Machine-learning estimates for possibly hypothetical materials:

Task: estimate the ML-r2SCAN meta-GGA result for the (10-1) facet of Ca2FGa (P21/m, monoclinic).
Answer: E_ads(H) from r2SCAN -0.42 eV

Task: estimate the ML-r2SCAN meta-GGA result for crystalline Pd on amorphous HfSiO4 (remark: a learned potential made the glass; this method failed a lab check).
Answer: Φm,eff 5.40 eV

Task: estimate the ML-RPBE result for the (-212) surface of GeTe6As2Pd11 (P1).
Answer: RPBE ΔE_ads(*N) 1.64 eV

Task: estimate the ML-HSE06 hybrid DFT result for SnBa2F8 (C2/m, monoclinic).
Answer: ε∞ 2.14

Q: What does ML-r2SCAN+U give for Sn6Ni4Ca30O5 (P-1, triclinic) (remark: without LO-TO splitting)?
A: The ω_max(Γ) is 380 cm^-1.

Task: estimate the ML-r2SCAN+rVV10 with HSE06 band edges result for the point defect O_{Te} in BeHg3Te4 (P-43m, cubic) (in the growth regime where the defect forms most readily) (remark: further charges may be stable).
Answer: ΔHf (EF = E_VBM + Eg/2) 3.14 eV

Q: What does ML-r2SCAN+rVV10 give for the (112) facet of Ti2Nb4N7 (I4/mmm, tetragonal)?
A: The surface energy σ is 2.01 J/m2.

Task: estimate the ML-r2SCAN+rVV10 with HSE06 band edges result for Fm-3m MgSe(100) on Aem2 Bi2TeO5(100).
Answer: VBM of the film relative to the substrate 1.69 eV

Q: What does ML-r2SCAN+rVV10 with HSE06 band edges give for monolayer PtS2 on V(100) (remark: this method failed a lab check)?
A: The ΦBn is 2.08 eV.

Q: What does ML-r2SCAN+U give for the (110) facet of Ag2VO8P2 (P21/c, monoclinic) (from the bulk band edges)?
A: The ionization potential (IP) is 6.63 eV.

Q: What does ML-r2SCAN meta-GGA give for Cd2Sr2P3 (C2/m, monoclinic) (remark: without LO-TO splitting)?
A: The ω_max(Γ) is 358 cm^-1.

Task: estimate the ML-r2SCAN meta-GGA result for Ba3B2O6 (C2/m, monoclinic).
Answer: mh* 2.46 m0

Task: estimate the ML-HSE06 hybrid DFT result for Cs4As2IrRh (Pnma, orthorhombic).
Answer: estimated Eg 0.76 eV

Q: What does an ML model of the study of a defect (r2SCAN, against HSE06's band edges) give for the point defect Pd_{V} in V8BaO21 (P-1, triclinic) (remark: further charges may be stable)?
A: The ΔEf of the defect at midgap under optimal growth conditions for its formation is 2.47 eV.

Q: What does ML-r2SCAN meta-GGA give for InMg2SbN4 (Pmn21, orthorhombic)?
A: The direction-averaged phonon thermal conductivity of the isotopically pure crystal at room temperature from the Boltzmann transport equation with r2SCAN is 51 W/m·K.

Task: estimate the ML-r2SCAN+rVV10 result for the (11-1) facet of CoFe3Hf2 (Cm, monoclinic).
Answer: electron work function 3.76 eV

Q: What does ML-r2SCAN meta-GGA give for the (110) surface of Pt2GaSi (Pmn21)?
A: The surface energy σ is 1.37 J/m2.

Q: What does ML-HSE06 hybrid DFT give for F on O's site in BaBiSbO6 (P-31c) (remark: further charges may be stable)?
A: The transition level ε(+/0) measured from the VBM is 2.66 eV.

Q: What does ML-HSE06 hybrid DFT give for Sr on Ag's site in Ag2HgSnTe3S (Cm) (remark: further charges may be stable)?
A: The transition level ε(+/0) measured from the VBM is 0.51 eV.

Q: What does ML-r2SCAN with hybrid band edges give for a-Hf0.8Y0.2O1.9/Si (remark: a learned potential made the glass; this method failed a lab check)?
A: The conduction-edge offset (insulator relative to the semiconductor) is 1.58 eV.

Task: estimate the ML-r2SCAN meta-GGA result for Mg3Ca13Se14S2 (Pm-3m, cubic).
Answer: estimated Eg 2.45 eV

Task: estimate the ML-r2SCAN meta-GGA result for Ba2CaWO6 (barium calcium tungsten oxide) (R-3, rhombohedral).
Answer: mh* 3.3 m0

Q: What does ML-HSE06 hybrid DFT give for the (110) facet of InLa3Se6 (Cmc21, orthorhombic) (from the bulk band edges)?
A: The ionization potential (IP) is 5.89 eV.

Q: What does ML-r2SCAN+rVV10 give for the Sc (0001)–quartz-type GeO2 (0001) interface (remark: this method failed a lab check)?
A: The reversible work per unit area to separate the interface into two free surfaces is 4.61 J/m2.

Q: What does ML-r2SCAN with HSE06's shift give for Ta21.8Al5.8Si3.1O69.3 glass (remark: a learned potential made the glass; this method failed a lab check)?
A: The estimated optical band gap (Tauc) is 4.81 eV.

Q: What does ML-r2SCAN+rVV10 give for Pnma NiSi (001) with a Fm-3m Fe3Si (111) overlayer (remark: this method failed a lab check)?
A: The work per unit area to separate the interface into two free surfaces is 4.36 J/m2.

Task: estimate the ML-GGA-PBEsol result for the (311) surface of TaZn3 (Pm-3m).
Answer: electron work function 4.25 eV

Task: estimate the ML-r2SCAN+rVV10 result for HfWSnSe glass (atomic ratio Hf:W:Sn:Se = 66:18:9:7) (remark: a learned potential made the glass).
Answer: density ρ 13.62 g/cc

Q: What does ML-r2SCAN+rVV10 with HSE06 band edges give for Se on Te's site in Nb2SiTe4 (P21/c) (in the growth that favours it most) (remark: further charges may be stable)?
A: The ΔHf (EF = E_VBM + Eg/2) is 0.14 eV.

Task: estimate the ML-r2SCAN meta-GGA result for FeCaOTe (P21/m, monoclinic).
Answer: average electron effective mass 3.7 m0

Task: estimate the ML-r2SCAN+rVV10 with HSE06 band edges result for Fm-3m Pt(110) on Pnma Sb2Se3(100), fit 2 (remark: this method failed a lab check).
Answer: ΦBn 0.78 eV

Task: estimate the ML-r2SCAN meta-GGA result for MnSrO2 (Pmn21, orthorhombic).
Answer: mh* 5.4 m0